Output of a DFT surrogate for known or invented materials:

Within ML-r2SCAN, PtCuIn4 (P4/mmm) is found to have a plasma frequency of 7.33 eV. Within ML-HSE06, KRbCrIO5 (P2) is found to have a high-frequency dielectric constant ε∞ of 3.05. Within ML-r2SCAN+U, Sr3Mn2Cu3Tc2O12 (P21/c) is found to have an effective mass of holes of 5.0 m_e. Within ML-r2SCAN+rVV10, BaCdInGaSiSe7 (P-421m) is found to have an estimated E_gap of 2.01 eV. Within an ML model of the study of adsorption in HSE06+D4 (starting from r2SCAN's structures), the (0001) facet of Sc2PbC (P63/mmc) is found to have an energy of adsorption of hydrogen from D4-corrected HSE06 of -1.58 eV. The Va_Ga[0] defect in La2Au12Ga7 (P-3) (under gallium-rich conditions) was studied in ML-r2SCAN, where its energy of formation equals 0.69 eV. amorphous La0.7Li0.3O1.2 was studied in ML-r2SCAN with HSE06's shift (remark: a learned potential made the glass; this method failed a lab check), where its estimated Tauc band gap equals 4.76 eV. ZnMn(BO3)2 (R-3) was studied in ML-HSE06 with spin-orbit coupling where it matters, averaged at 300 K, over all directions, where its ⟨mh*⟩ (HSE06) equals 2.16 m_e. Within ML-r2SCAN+rVV10 with HSE06 band edges, cubic NaBr (110) on top of tetragonal SnO (001) is found to have a ΔEv (NaBr relative to SnO) of -2.67 eV. Within ML-HSE06 with spin–orbit coupling, the HgCdSe (Hg fraction 0.375)/AlAs heterojunction on InP(001) (remark: this method failed a lab check) is found to have a ΔEc (AlAs relative to Hg0.375Cd0.625Se) of 1.16 eV. Within an ML model of a dielectric-dependent hybrid with spin–orbit coupling, the β-AlGaO3/β-(Al0.75Ga0.25)2O3 heterojunction on β-Ga2O3(−201) (remark: this method failed a lab check) is found to have a ΔEv (β-AlGaO3 relative to β-Al1.5Ga0.5O3) of 0.18 eV. FeNbO2F4 (P21/c) (at T = 300 K) was studied in ML-r2SCAN+U, where its monoisotopic lattice thermal conductivity equals 3.19 W/(m·K). Ba3PdAs2 (Pnma) was studied in ML-r2SCAN (remark: without LO-TO splitting), where its highest optical phonon frequency at Γ equals 174 cm^-1. AgAlSiPo4 (I-4) was studied in ML-r2SCAN (remark: without LO-TO splitting), where its highest optical phonon frequency at Γ equals 349 cm^-1. 1L BiOI contacted by 1T-TaS2 was studied in ML-r2SCAN+rVV10, where its unrelaxed work of separation W_sep equals 0.25 J/m2. Zr6O2N5 (R-3m) was studied in ML-r2SCAN (remark: without LO-TO splitting), where its highest optical phonon frequency at Γ equals 601 cm^-1. Within ML-r2SCAN+rVV10, Mn8Cd3Te18Pd4Br3 (P3m1) is found to have a shear modulus μ of 11.2 GPa. Within ML-HSE06, CoSeTe (Pmn21) is found to have an estimated E_gap of 0.00 eV. Within ML-r2SCAN, Co4Ge (P213) is found to have a shear modulus μ of 61 GPa. Within ML-r2SCAN+U, Sr2CoPdO4 (Pc) is found to have a formation energy of -1.99 eV per atom. the In0.125Al0.6875Ga0.1875N/AlGaN (Al fraction 0.0625) heterojunction on GaN(10−10) was studied in ML-HSE06 with spin–orbit coupling (remark: this method failed a lab check), where its ΔEc (Al0.0625Ga0.9375N relative to In0.125Al0.6875Ga0.1875N) equals -0.26 eV. TlBiTiO4 (P21/c) was studied in ML-r2SCAN, where its estimated E_gap equals 2.67 eV. Sr3Te2 (R-3) was studied in ML-r2SCAN+rVV10, where its formation energy equals -1.55 eV per atom. Rb2SiAs2 (Ibam) was studied in ML-r2SCAN, where its r2SCAN high-frequency relative permittivity equals 5.46. amorphous P0.65H0.35 (1.776 g/cm3) was studied in ML-r2SCAN (remark: a learned potential made the glass), where its static k value equals 8.4. K3SrMg2F9 (P-3m1) was studied in ML-r2SCAN, where its estimated E_gap equals 7.60 eV. Al0.0625Ga0.9375As0.1875Sb0.8125/GaAs0.875Sb0.125 on InP(110) was studied in ML-HSE06 with spin–orbit coupling (remark: this method failed a lab check), where its ΔEv (Al0.0625Ga0.9375As0.1875Sb0.8125 relative to GaAs0.875Sb0.125) equals 0.47 eV. 1L SnSe2 contacted by PdBi2 was studied in ML-r2SCAN+rVV10, where its unrelaxed work of separation W_sep equals 0.54 J/m2. Within ML-HSE06, In6Bi2Se9 (Pbcn) is found to have an estimated E_gap of 1.08 eV. amorphous Se0.39Ge0.37Si0.24 was studied in ML-r2SCAN+rVV10 (remark: a learned potential made the glass), where its formation energy per atom equals -0.08 eV per atom. Within an ML model of a dielectric-dependent hybrid with spin–orbit coupling, AgNbO3/K0.5Ag0.5TaO3 on Ba0.5Pb0.5SnO3(001) (remark: this method failed a lab check) is found to have a ΔEc (K0.5Ag0.5TaO3 relative to AgNbO3) of 0.72 eV. Within ML-r2SCANh, Zn3GeO4 (P212121) is found to have a high-frequency dielectric constant ε∞ of 4.05.